At the ML-r2SCAN with hybrid band edges level, amorphous Al0.5Ta0.5O1.22N0.52 on GaN (remark: a learned potential made the glass; this method failed a lab check) shows an electron barrier of 1.10 eV.
At the ML-r2SCAN and r2SCAN+rVV10 level, Ga4Te3S (space group P63mc) shows a static permittivity of 10.0.
According to ML-r2SCAN, the Fe<sub>3</sub>Ir/a-SiO<sub>2</sub> interface (remark: a learned potential made the glass) has a unrelaxed work of separation of 1.38 J/m².
According to ML-HSE06 on a learned potential's paths, Ga migration by the vacancy mechanism in GaVO4 (space group C2/m) (charge: 3, path: the easiest) has a migration barrier of 1.27 eV.
According to ML-HSE06, ZnNi<sub>2</sub>O<sub>3</sub> (space group P4/mmm) has an estimated band gap of 3.39 eV.
According to ML-r2SCAN+rVV10 with HSE06 band edges, CaSb<sub>2</sub>O<sub>6</sub>(10-11) covered by BaSe(100) has a valence offset (film less substrate) of 2.71 eV.
At the ML-r2SCAN+U level, Ba<sub>5</sub>V<sub>3</sub>O<sub>13</sub> (space group Aea2) shows an energy of formation of -2.96 eV/atom.
According to ML-r2SCAN+rVV10, PtSi(101) grown on BaTe(100) (remark: this method failed a lab check) has a work of separation of 0.97 J/m².
According to ML-r2SCAN, MgMoO<sub>4</sub> (space group P-1) has a shear modulus of 34.4 GPa.
At the ML-r2SCAN+rVV10 level, SrNi<sub>3</sub>As<sub>3</sub> (space group Pm-3n) shows a bulk modulus of 101 GPa.
According to ML-r2SCAN+rVV10, P-6m2 InSe(0001) on Fm-3m SrF2(111) (remark: this method failed a lab check) has a work of separation of 0.24 J/m².
At the ML-r2SCAN level, the (101) Ba<sub>3</sub>Y<sub>2</sub>MoO<sub>9</sub> surface (space group Immm) (from the bulk band edges) shows an ionization energy of 4.27 eV.
According to ML-r2SCAN+rVV10, Ba<sub>4</sub>ZrAs<sub>4</sub> (space group P-43n) has a mean electron mass of 1.31 m_e.
According to ML-r2SCAN+U, WMo<sub>2</sub>Cl<sub>12</sub> (space group P-31m) has a hole mass of 7.7 m_e.
According to ML-r2SCAN, LiCaBr<sub>5</sub> (space group Pnma) has a static permittivity of 14.7.
At the ML-r2SCAN+rVV10, quasi-harmonic to first order level, Na<sub>3</sub>SrMg<sub>6</sub>Bi<sub>4</sub> (space group Fm-3m) shows a mean linear thermal expansion at 300 K by r2SCAN of 26.5 10⁻⁶/K.